According to ML-r2SCAN+rVV10, P-62m Pd2Si(11-21) on F-43m HgTe(110) (remark: this method failed a lab check) has a work of separation of 1.1 J/m².